Estimates from a network trained on simulations for real and hypothetical materials (not calculations)

Within ML-r²SCAN, Au7 Cu1 Ge3 Li3 (R3m, No. 160) is found to have a lowest plasmon energy ħω_pl of 11.6 eV.

Within ML-r²SCAN, Os1 Si3 W1 (I4mm, No. 107) is found to have a lowest plasmon energy ħω_pl of 22.7 eV.

Within ML-r²SCAN, Cu1 La2 Pd6 Pt2 W1 (Fm$\bar{3}$m, No. 225) is found to have a lowest plasmon energy ħω_pl of 10.8 eV.

Within ML-r²SCAN, BaV (Pnma) is found to have a lowest plasmon energy ħω_pl of 7.7 eV.

Ca2 Ir1 (Fm$\bar{3}$m, No. 225) was studied in ML-r²SCAN, where its lowest plasmon energy ħω_pl equals 3.7 eV.

Within ML-r²SCAN, GaAs3 (R-3m) is found to have a lowest plasmon energy ħω_pl of 17.4 eV.

Within ML-r²SCAN, Pd48GeP15 (Cm) is found to have a lowest plasmon energy ħω_pl of 18.0 eV.

Within ML-r²SCAN, C2 Lu7 N1 Sn1 (Cmcm, No. 63) is found to have a lowest plasmon energy ħω_pl of 15.0 eV.